According to ML-r2SCAN, Mo6CuZn3N2 (space group R32) has a bulk modulus K of 242 GPa.
At the ML-r2SCAN level, Li2V9Si2C11 (space group Pmmm, orthorhombic) shows a bulk modulus K of 244 GPa.
At the ML-r²SCAN+rVV10 level, the niobium tungsten oxide Nb2WO8 (space group P1, triclinic) shows a bulk modulus K of 144 GPa.
At the ML-r2SCAN level, La3Sc3Al6Cr2Fe2 (space group Cm) shows a bulk modulus K of 67 GPa.
At the ML-r²SCAN+rVV10 level, InBiSbSe4Cl (space group P1) shows a bulk modulus K of 25.6 GPa.
According to ML-r2SCAN, the bismuth zirconium oxide Bi12ZrO20 (space group P1, triclinic) has a bulk modulus K of 42.8 GPa.
At the ML-r²SCAN+rVV10 level, C13H16O3 (space group P2_1, monoclinic) shows a bulk modulus K of 11.8 GPa.
According to ML-r²SCAN+rVV10, Cs9Pu2UHg3S12 (space group C2/m) has a bulk modulus K of 23.0 GPa.
At the ML-r2SCAN level, the K-Sr-Bi compound KSrBi2 (space group P4/mmm, tetragonal) shows a bulk modulus K of 26.6 GPa.
At the ML-PBEsol level, Zr5Cr2Te10Se2S5 (space group R32) shows a bulk modulus K of 24.8 GPa.
According to ML-r²SCAN+rVV10, the cesium uranium neptunium sulfide Cs4U3NpS12 (space group Im-3m, cubic) has a bulk modulus K of 57 GPa.
At the ML-PBEsol level, Sr2LiCa22Nb2Fe3 (space group Pm) shows a bulk modulus K of 19.4 GPa.